# ML estimates for known or invented materials (not simulated directly)

Crystal & Theory & Remark & n-type SBH [eV] \\
\hline
Au$_3$Cu contact on 4H-SiC(0001) & ML-r²SCAN with HSE06 band edges & this method failed a lab check & 1.66 \\
YAu contact on SiGe(001) & ML-r²SCAN with HSE06 band edges & this method failed a lab check & 0.29 \\
ScNi$_5$ contact on AlGaN$_2$(0001) & ML-r²SCAN with HSE06 band edges & this method failed a lab check & 2.14 \\
AuCu3 on 4H-SiC(000-1) & ML-r²SCAN with HSE06 band edges & this method failed a lab check & 1.39 \\
CoZn$_{13}$ contact on O-terminated diamond(111) & ML-r²SCAN with HSE06 band edges & this method failed a lab check & 4.18 \\
YC$_2$ contact on AlGaSb$_2$(110) & ML-r²SCAN with HSE06 band edges & this method failed a lab check & 0.32 \\
MgRh contact on Si(110) & ML-r²SCAN with HSE06 band edges & this method failed a lab check & 0.58 \\
YIr contact on H-terminated diamond(110) & ML-r²SCAN with HSE06 band edges & this method failed a lab check & 4.09 \\